Within ML-DFT-r2SCAN, CdBe4Te5 [I-4m2, No. 119] is found to have an ε∞ of 7.1.
Within ML-DFT-r2SCAN, VO(AsO4) [P3] is found to have an ε∞ of 4.1.
H24C26Br4O7 [C222, No. 21] was studied in ML-DFT-HSE06, where its ε∞ equals 2.7.
ZnSb2 [Pna21] was studied in ML-DFT-HSE06, where its ε∞ equals 12.
Within ML-r2SCANh, AgCdBTe3 [Cc, No. 9] is found to have an ε∞ of 8.
Te5Mo3W2Se30 [R-3, No. 148] was studied in ML-DFT-HSE06, where its ε∞ equals 9.
Within ML-DFT-r2SCAN, La3MgAlS7 [P63, No. 173] is found to have an ε∞ of 5.9.
Within ML-DFT-HSE06, CuMgAs2O7 [P1, No. 1] is found to have an ε∞ of 3.2.
Within ML-DFT-r2SCAN, FeGeS [Pca21] is found to have an ε∞ of 21.
GdTa3O9 [C2/m, No. 12] was studied in ML-DFT-HSE06, where its ε∞ equals 4.7.
MgSc2Ti2Ga2O11 [P63/m] was studied in ML-r2SCAN+U and HSE06, where its ε∞ equals 4.0.
Within ML-DFT-r2SCAN, PSnF7 [P21, No. 4] is found to have an ε∞ of 2.4.
Within ML-DFT-HSE06, Ti22Ta2O49 [Pmm2] is found to have an ε∞ of 5.3.
Zn3GaInO6 [Fdd2, No. 43] was studied in ML-DFT-r2SCAN, where its ε∞ equals 4.1.
Within ML-DFT-HSE06, Cs4Be3H10 [Cmce, No. 64] is found to have an ε∞ of 2.8.
Within ML-DFT-HSE06, La3InO6 [R-3, No. 148] is found to have an ε∞ of 3.8.
Within ML-DFT-HSE06, Ce2Sb2Se5O14 [P21/c, No. 14] is found to have an ε∞ of 4.0.
Within ML-DFT-r2SCAN, RbCd(CO3)F [P-6c2, No. 188] is found to have an ε∞ of 2.5.
Ba6Gd2SnBi3At5 [R3m, No. 160] was studied in ML-r2SCAN and r2SCAN+rVV10, where its ε∞ equals 9.
Within ML-HSE06, on the structure from r2SCANh, GaRe3O12 [R3c, No. 161] is found to have a high-frequency dielectric constant (HSE06) of 2.7.
CdInFeS4 [I-4, No. 82] was studied in ML-DFT-r2SCAN, where its ε∞ equals 6.4.
Within ML-DFT-r2SCAN, BaSrY2S5 [P21/c, No. 14] is found to have a high-frequency dielectric constant ε∞ (r2SCAN) of 5.4.
YFe2As2PO12 [P4/nmm, No. 129] was studied in ML-HSE06, on the structure from r2SCAN+U, where its ε∞ equals 3.6.
SrIr2As2 [P3221, No. 154] was studied in ML-DFT-r2SCAN, where its ε∞ equals 31.